Surrogate-model predictions for possibly hypothetical materials (not simulated directly):

When the junction between InAs and Al₀.₄₃₇₅Ga₀.₅₆₂₅As₀.₂₅Sb₀.₇₅ grown on GaSb(001) is calculated with ML-HSE06+SOC (remark: this method failed a lab check), the VBO (InAs − Al₀.₄₃₇₅Ga₀.₅₆₂₅As₀.₂₅Sb₀.₇₅) is -0.3 eV.
When Ca(111) on MgF₂(100) is calculated with ML-r2SCAN+rVV10 (remark: this method failed a lab check), the W_sep is 0.6 J/m².
When K₃Y₂MoO₂F₁₁ (space group P4/mmm) is calculated with ML-r2SCAN+rVV10, the estimated VBM–CBM gap is 2.5 eV.
We ran ML-r2SCAN with HSE06 band edges on Al at the Sn position (Al_Sn) in calcium orthostannate (space group Cmce) (remark: further charges may be stable) and found that its acceptor level (0/-) above Ev is 1.4 eV.
When CaCeZr₂ScIr (space group R3̄m) is calculated with ML-r2SCAN, the bulk resistivity at room temperature is 101 μΩ-cm.
We ran ML-HSE06+SOC on the junction between CdTe₀.₈₇₅Se₀.₁₂₅ and In₀.₅Al₀.₅As₀.₁₈₇₅Sb₀.₈₁₂₅ grown on Zn₀.₅Cd₀.₅Te(001) (remark: this method failed a lab check) and found that its VBO (CdSe₀.₁₂₅Te₀.₈₇₅ − In₀.₅Al₀.₅As₀.₁₈₇₅Sb₀.₈₁₂₅) is -0.4 eV.
When Fddd TiSi2(111) on R-3m Ti8C5(0001) is calculated with ML-r2SCAN+rVV10 (remark: this method failed a lab check), the W_sep is 4.1 J/m².
When the Fe(110)/single-layer BiOBr contact is calculated with ML-r2SCAN+rVV10, the ideal work of separation (unrelaxed) is 0.6 J/m².
We ran an ML model of the study of a defect (r2SCAN+rVV10, against HSE06's band edges) on P at the S position (P_S) in Y₄MnS₇ (space group Cm) (remark: further charges may be stable) and found that its defect formation energy at mid-gap under the most favorable growth conditions is 1.3 eV.
When the junction between SrHfO₃ and BaSnO₃ grown on NdScO₃(001) is calculated with an ML model of a dielectric-dependent hybrid+SOC (remark: this method failed a lab check), the VBO (SrHfO₃ − BaSnO₃) is 0.2 eV.
When amorphous Si67B24Sr9 oxide is calculated with ML-r2SCAN (remark: a learned potential made the glass), the DC dielectric constant is 4.7.
When FeTiNbO₆ (space group P4₂nm) is calculated with ML-HSE06, the estimated VBM–CBM gap is 3.2 eV.
When the (01-12) surface of La3YSe6 (space group R-3) (from the bulk band edges) is calculated with ML-r2SCAN, the VBM depth below vacuum is 5.3 eV.
We ran ML-r2SCAN with HSE06 band edges on a RhAs contact on β-Ga₂O₃(001) (remark: this method failed a lab check) and found that its ΦBn is 1.1 eV.
When Al interstitial migration in aluminum antimonide (ion charge: 3, path: the easiest) is calculated with ML-r2SCAN+rVV10 on a learned potential's paths, the migration energy barrier is 0.8 eV.
We ran ML-r2SCAN on MgNi₈Ge₄ (space group I4/m) and found that its bulk modulus K is 161 GPa.
When Sc₃Al₈Bi₃Pt₅ (space group P3̄m1) is calculated with ML-r2SCAN, the estimated VBM–CBM gap is 0.0 eV.
We ran ML-r2SCAN on HfYGa2 (space group Amm2) and found that its ħω_p is 3.6 eV.
When amorphous S98Zn2 oxide is calculated with ML-r2SCAN+rVV10 (remark: a learned potential made the glass), the mass density is 2.9 g cm⁻³.
When a (100) slab of HfTh₄Ti₃O₁₆ (space group I4₁/a) (from the bulk band edges) is calculated with ML-HSE06, the VBM depth below vacuum is 7.3 eV.
We ran ML-r2SCAN on a-WPtTi (atomic ratio W:Pt:Ti = 62:23:15) (remark: a learned potential made the glass) and found that its formation energy per atom (E_form) is 0.1 eV per atom.
When a (010) slab of Al₃Si₁₀Sb₃ (space group Pmm2) is calculated with ML-r2SCAN+rVV10, the surface energy γ is 1.0 J/m².
We ran ML-r2SCAN+rVV10 on a (001) slab of Zn₂SiSe₄ (space group I4̄) and found that its surface energy γ is 0.7 J/m².
When BaAlSi₃ (space group P6₃mc) is calculated with ML-r2SCAN, the ħω_p is 4.5 eV.
We ran ML-r2SCAN on the (100) surface of Pd6Ni5As (space group Immm) and found that its surface energy γ is 1.6 J/m².
When GdAg₂Zn (space group Pmmn) is calculated with ML-r2SCAN, the bulk modulus K is 78 GPa.
We ran ML-r2SCAN on Y₂Mn₂Cr₁₀AgPt (space group P4mm) and found that its bulk modulus K is 84 GPa.
When melt-quenched amorphous Al–Ta–La–O (19.4 at.% Al, 11.7 at.% Ta, 4.2 at.% La and 64.7 at.% O) is calculated with ML-r2SCAN (remark: a learned potential made the glass), the formation energy per atom (ΔEf) is -3.2 eV per atom.
When Rh at the Al position (Rh_Al) in ordered Ga₀.₈₇₅Al₀.₁₂₅P (space group F4̄3m) is calculated with ML-HSE06 (remark: further charges may be stable), the donor level (+/0) above Ev is 0.4 eV.
We ran ML-r2SCAN with HSE06 band edges on MgCu2 on 3C-SiC(001) (remark: this method failed a lab check) and found that its ΦBn is 0.5 eV.
We ran ML-HSE06 on Mo vacancy in MoSb (space group P213) (remark: further charges may be stable) and found that its acceptor level (0/-) above Ev is 0.5 eV.
When the junction between Al₀.₅In₀.₅P and In₀.₁₂₅Al₀.₁₈₇₅Ga₀.₆₈₇₅As grown on Si₀.₂₅Ge₀.₇₅(110) is calculated with ML-HSE06+SOC (remark: this method failed a lab check), the CBO (In₀.₁₂₅Al₀.₁₈₇₅Ga₀.₆₈₇₅As − In₀.₅Al₀.₅P) is 0.0 eV.